Values estimated by a neural network for real and hypothetical materials (not simulated directly):

ML-r2SCAN+rVV10 predicts that monolayer BiOI on Ti2CCl2 has a rigid work of separation of 0.23 J/m2.